crystal; space group; system; method; remark; result
BaCa2Ag; Cmcm; -; ML-r²SCAN; -; modulus of rigidity (G) 8.4 GPa
CrSnTiO6; P4_2nm; -; ML-HSE; -; estimated VBM–CBM gap 1.99 eV
SrSeO3; P21/m; N on O's site; ML-HSE; further charges may be stable; transition level ε(-1/0) measured from the VBM 2.08 eV
ZnSe1−xTex (x = 0.4375)/AlAs1−xPx (x = 0.3125) interface on a (001) In0.125Ga0.875As substrate; -; -; ML-HSE06 with spin–orbit coupling; this method failed a lab check; Ev(ZnSe0.5625Te0.4375) - Ev(AlAs0.6875P0.3125) 0.29 eV
MgV4S8; F-43m; nitrogen-for-sulfur substitution, in the growth limit that most favours this defect; ML-r²SCAN with HSE06 band edges; further charges may be stable; defect formation energy E^f for a mid-gap Fermi level 1.89 eV
strontium titanate; R-3; (10-11)-oriented surface; ML-r²SCAN; -; specific surface energy 0.78 J m-2
Sr2InWO6; Pmn2_1; -; ML-r²SCAN+U; -; effective mass of electrons 2.21 m_e
Hf3TiAlRu; I-43m; -; ML-r²SCAN; -; heat of formation -0.38 eV/atom